Estimates, from a fitted model

Columns: ML-estimated highest zone-center phonon frequency [wavenumbers]; ML-estimated volume per atom [Å³]; ML-estimated polycrystalline shear modulus [gigapascals]; ML-estimated characteristic Debye temperature [K]
La-Pd-Au compound LaPd$_{2.94}$Au$_{0.06}$ is 191 18.45 52 278
Ta$_3$Eu$_2$B$_{36}$C$_4$ is 1281 8.58 167 749
SrTe$_2$F$_{10}$ is 594 15.37 15.6 230
VPbN3 is 1013 14.47 36.9 296
magnesium tantalum fluoride MgTa$_2$F$_{12}$ is 754 13.74 20.4 272
K3Sb2Cl9 is 305 30.7 7.4 180
ZnSiWO6 is 1061 11.23 64 453
Mg$_3$V$_2$Br$_6$O$_{23}$ is 945 14.37 20.2 308
NaIn3Te5 is 203 34.6 9.5 140
GaRuSe is 318 17.74 55 299
CuCl(SO$_4$)$_2$ is 1345 13.99 14.5 288
CaSr3Ti4O12 is 769 11.76 105 555
DyTe2Cl7 is 345 29.9 8.0 151
Ta4RhO6F12 is 1013 13.77 26.8 269
CaMg(GeO$_3$)$_2$ is 878 11.73 62 519
neodymium magnesium tin oxide Nd$_2$MgSnO$_6$ (P2$_1$/c) is 672 12.58 80 472
BaYSi$_4$As$_7$ is 451 23.2 33.5 298
barium strontium vanadium oxide Ba$_{2.91}$Sr$_{0.09}$VO$_{4.8}$ is 745 17.31 36.2 299
Ca2ZnO3 is 597 12.84 64 523
magnesium aluminum chromium oxide Mg$_{0.994}$Al$_{0.003}$Cr$_{4.42}$O$_{1.581}$ is 489 11.63 86 515
NaAlH2SiO5 is 2548 10.48 36.7 563
FeS$_{1.9}$Se$_{0.1}$ (Pa-3) is 447 13.77 124 605
CeCuO3 (Pnma) is 625 12.32 57 401
barium manganese chromium oxide BaMnCrO$_6$ is 859 14.08 30.4 345
Mg0.94Nb2Cu3Ni0.06O9 (P-3m1) is 833 11.39 52 437
Mg$_2$V$_{0.17}$N$_{1.83}$O$_7$ is 1512 12.32 23.5 435
Li2AlBr4 is 369 24.8 10.0 189
strontium yttrium copper oxide SrY$_2$CuO$_5$ is 689 13.20 67 450
SrMnO$_{2.9}$Te$_{0.1}$ is 660 11.99 77 482
Si$_4$Pt$_3$ is 406 15.59 62 309
LiCaBN$_2$ is 1806 12.50 34.1 504
rubidium gold sulfide RbAuS$_2$ (P4$_2$/mmc) is 366 26.9 9.4 144